Estimated by a model fitted to DFT

| Crystal | Symmetry | Case | Functional | Result |
|---|---|---|---|---|
| c-In2O3 | - | Ta_In substitutional defect paired with the H_i defect at nearest-neighbour distance | estimated HSE06 | neutral complex dissociation energy -0.59 eV |
| monoclinic ZrO2 | - | nearest-neighbor pair of indium replacing a zirconium atom and a hafnium atom occupying a zirconium site | surrogate HSE06 | energy lowering upon pairing, Hf_Zr(0) + In_Zr(-1) → Hf_Zr–In_Zr(-1) 0.01 eV |
| polar orthorhombic HfO2 | Pca21 | Sr_Hf substitutional defect next to one Ni atom in an interstitial position | estimated HSE06 | binding energy with the Fermi level at the conduction band's bottom -0.02 eV |
| alpha-Al2O3 | - | substitutional bromine on the oxygen sublattice next to phosphorus replacing an aluminum atom | ML-predicted HSE06 | stabilization energy of the pair in Br_O(+1) + P_Al(-4) → Br_O–P_Al(-3) 3.19 eV |
| 2H-MoS2 | - | nearest-neighbor pair of interstitial K and interstitial H | estimated HSE06 | binding energy associated with H_i(-1) + K_i(+1) → H_i–K_i(0) 0.78 eV |
| c-Si | - | 1NN complex of interstitial Cl with Zn substituting for Si | estimated HSE06 | binding energy with pair and constituents neutral 2.12 eV |
| anatase TiO2 | I41/amd | 1NN complex of Mn at a site normally held by Ti with the O monovacancy | estimated HSE06 | binding energy when E_F lies at the host's own trapped hole's level -0.66 eV |
| zinc-blende InP | - | Li_i-Ni_i pair | estimated HSE06 | association energy for Li_i(+1) + Ni_i(+1) → Li_i–Ni_i(+2) -0.21 eV |